Machine-learning estimates

[ML-r2SCAN+rVV10 with HSE06 band edges] ordered Mg0.5Zn0.5Te (No. 156), Zn-on-Te antisite (remark: further charges may be stable): transition level above valence band (+1/0) = 1.2 eV
[ML-r2SCAN] Hf (No. 194), dilute limit of Mo doping: heat of solution from its element = 1.2 eV
[ML-HSE06] 49.6La2O3–45SiO2–5.4Al2O3 glass (mol%) (remark: a learned potential made the glass): predicted gap with tail states = 5.4 eV
[ML-r2SCAN] Ni3Sb on an InP(001) substrate: interface energy = 0.4 J/m²
[ML-r2SCAN] FeS (No. 62): resistivity at 300 K = 82 μΩ cm
[ML-r2SCAN+rVV10] amorphous Si78B22 oxynitride with 48% N (remark: a learned potential made the glass): formation energy = -1.9 eV/atom
[ML-r2SCAN] ZrCo (No. 65), (101) surface: surface energy = 2.0 J/m²
[ML-r2SCAN] GeTe3 (P3m1), (01-12) surface: work function = 4.7 eV
[ML-r2SCAN+U] HfMoO4 (No. 123): hole mass = 1.9 m_e
[ML-r2SCAN] Si3N4 (No. 161), temperature: 300: mean lattice thermal conductivity with one isotope of each element at 300 K by the Boltzmann equation in r2SCAN = 150 W/(m K)
[ML-r2SCAN] Ca2CoOsSi2 (No. 115): energy of formation = -0.5 eV per atom
[ML-r2SCAN+rVV10] La10ThBi3N4 (No. 12), (11-3) surface: work function = 2.8 eV
[ML-r2SCAN] La23HfAl72 (P-6m2): plasma frequency = 2.3 eV
[an ML model of a dielectric-dependent hybrid with spin–orbit coupling] AgNbO3/AgSbO3 on K0.5Na0.5Ta0.5Nb0.5O3(001) (remark: this method failed a lab check): hole barrier from the first layer into the second = 0.1 eV
[an ML model of a dielectric-dependent hybrid with spin–orbit coupling] junction between KNbO3 and LaAlxIn1−xO3 (x = 0.5) (substrate: Sr0.5Pb0.5SnO3(001)) (remark: this method failed a lab check): hole barrier from the first layer into the second = 0.3 eV
[ML-r2SCAN+rVV10] 69.7Al2O3–13.8La2O3–16.5TiO2 glass (mol%) (remark: a learned potential made the glass): formation energy = -3.3 eV/atom